ML-r²SCAN+rVV10 predicts that monolayer PtSe2 on Sn(101) has an unrelaxed interfacial cleavage energy of 0.48 J/m². ML-r²SCAN+rVV10 predicts that 1L MoSSe (Se side down)/TaC(100) has an unrelaxed interfacial cleavage energy of 0.64 J/m². ML-r²SCAN+rVV10 predicts that 1L Bi₂Se₃/Ca₂N has an unrelaxed interfacial cleavage energy of 2.79 J/m². ML-r²SCAN+rVV10 predicts that 1L HfS₂/V(100) has an unrelaxed interfacial cleavage energy of 3.77 J/m². ML-r²SCAN+rVV10 gives 1L MoSSe (Se side down)/VS₂ an unrelaxed interfacial cleavage energy of 0.35 J/m². ML-r²SCAN+rVV10 gives 1L antimonene/Co(101̄0) an unrelaxed interfacial cleavage energy of 2.33 J/m². ML-r²SCAN+rVV10 gives 1L MoSSe (S side down)/Al(100) an unrelaxed interfacial cleavage energy of 0.49 J/m². ML-r²SCAN+rVV10 gives 1L BiOBr/Pb(110) an unrelaxed interfacial cleavage energy of 0.29 J/m². ML-r²SCAN+rVV10 predicts that monolayer Sb2Te3 on Sn(101) has an unrelaxed interfacial cleavage energy of 0.44 J/m². ML-r²SCAN+rVV10 gives 1L WSi₂N₄/Os(0001) an unrelaxed interfacial cleavage energy of 0.45 J/m². ML-r²SCAN+rVV10 predicts that 1L GaS/MoSi₂(110) has an unrelaxed interfacial cleavage energy of 0.58 J/m². ML-r²SCAN+rVV10 gives 1L HfSe₂/Pt(110) an unrelaxed interfacial cleavage energy of 1.48 J/m².